Estimates, from a fitted model

Each compound, then its ML-estimated band gap [eV]
Ba1.9Sr0.1O3 | 3.4
SrSmAl0.01Co0.99S4 | 1.5
Ca2CdTeS3O3 | 2.5
Fe2CeF2(SO3)2 | 2.7
Ba2InAsSe5 | 2.0
KTaO4 | 3.8
CdIr2MnS5 | 1.3
K0.8Fe0.98Os0.02Sb (space group No. 129) | 0.39
CdO0.82F0.18 | 2.8
Rb2Ta0.6As0.4AgS4 | 2.1
NdReWO8 | 2.9
CaMnH8.95Cl0.05 | 2.9
SrBi2NiO5 | 2.0
Ag12Sb4O13 | 2.2
La3Sb2Br2F25 | 5.1
RbBrO2F2 | 4.9
Ba3Eu2S16Sb4 | 1.8
Ag2HgSiS4 | 2.2
CsBa0.83Sn0.17I3 | 3.5
Ba2BiBO6 | 2.3
Cs0.84Rb0.16SnI3 | 1.3
PdBr4 | 1.1
YIO | 4.6
Na0.12K1.88ZnSn2Se6 | 2.0